Output of a DFT surrogate for real and hypothetical materials:

With ML-r²SCAN, we obtain for Th2InSi2 (space group Pbam) a bare plasma frequency ω_pl of 2.80 eV.
With ML-r²SCAN, from the Fermi surface, we obtain for Ca3NiN (space group Cmcm, No. 63) an average plasma frequency of 2.63 eV.
Calculations on Mg16Al7AgPd40 (space group P21/m, No. 11) with ML-r²SCAN yield a bare plasma frequency ω_pl of 3.79 eV.
With ML-r²SCAN, we obtain for VGa2Rh4W2Au4 (space group Immm, No. 71) a bare plasma frequency ω_pl of 3.72 eV.
With ML-r²SCAN, we obtain for LaSn5Li6 (space group Immm, No. 71) a bare plasma frequency ω_pl of 4.60 eV.
Calculations on La3PTe2 (space group C2/m) with ML-r²SCAN, from the Fermi surface yield an average plasma frequency of 3.14 eV.
Calculations on LaPtSn (space group Pnma, No. 62) with ML-r²SCAN yield a bare plasma frequency ω_pl of 3.15 eV.
With ML-r²SCAN, we obtain for PaInGa4Ge2 (space group Amm2, No. 38) a plasma energy ħω_p (r2SCAN) of 4.23 eV.